ML estimates for known or invented materials.

intermetallic Sn2Mn3Co (No. 194) / ML-r2SCAN meta-GGA / transverse sound velocity 2.45 km s⁻¹
CaZnOSe (No. 36), temperature: 300 K / ML-r2SCAN meta-GGA / lattice heat diffusivity 2.48 mm²/s